Approximate values: calculated results with some random noise added.

Approximate r²SCAN (Ansatz, on a learned potential's structure, mesh ang: 24) predicts the E_seg per defect for the Ir Σ9(221) grain boundary with a vacancy at the loose site to be about -0.93 eV.
In the approximate HSE06 description of Cu migration by the interstitial mechanism in HfO2 (P21/c, monoclinic, charge +1), the migration barrier within the (1 0 0) plane is 1.7 eV.
Turning to InAs/Al₀.₈₁₂₅Ga₀.₁₈₇₅As₀.₃₇₅Sb₀.₆₂₅ on a (001) GaSb substrate, the approximate HSE06 + spin-orbit coupling valence band lineup (InAs measured from Al₀.₈₁₂₅Ga₀.₁₈₇₅As₀.₃₇₅Sb₀.₆₂₅) amounts to -0.1 eV.
Property: complex binding energy for E_F at the VBM (energy released on pairing); system: a Ti–H defect pair (Ti(Si)–Hᵢ) in β-silicon nitride; approximate HSE06 value: about 0.02 eV.
When the MoSSe monolayer (Se side down)/AuAl₂ (111) interface is treated with approximate r²SCAN+rVV10, the unrelaxed work of separation W_sep is about 0.5 J/m².
For the valence band lineup (In₀.₁₂₅Ga₀.₈₇₅As measured from InP) for In₀.₁₂₅Ga₀.₈₇₅As/InP on a (001) InP substrate, the approximate HSE06 + spin-orbit coupling value is 0.5 eV.
For S diffusing interstitially in scandium oxide (Sc₂O₃) (Ia3̄, bixbyite, doubly positive), approximate HSE06 gives the migration barrier in all three dimensions as about 1.1 eV.
For the WC/CdSe (0001) interface (remark: this method failed a lab check: a barrier's change between two contacts on one III–V crystal; this method failed a lab check: a barrier's change between two nitrides or other such compounds on Si or Ge), we find the approximate r²SCAN with HSE06 band edges n-type Schottky barrier height to be -0.96 eV.
As for LaScO₃/PbSnO₃ on a (001) PrScO₃ substrate (remark: this method failed a lab check: barrier for electrons), the conduction band lineup (PbSnO₃ measured from LaScO₃) with approximate dielectric-dependent hybrid + spin-orbit coupling comes out at -2.4 eV.
Using approximate HSE06 + spin-orbit coupling, we find that the valence band lineup (In₀.₅₆₂₅Ga₀.₄₃₇₅As₀.₇₅P₀.₂₅ measured from In₀.₃₁₂₅Ga₀.₆₈₇₅As) for In₀.₅₆₂₅Ga₀.₄₃₇₅As₀.₇₅P₀.₂₅/In₀.₃₁₂₅Ga₀.₆₈₇₅As on a (001) GaP₀.₄₃₇₅Sb₀.₅₆₂₅ substrate is -0.2 eV.
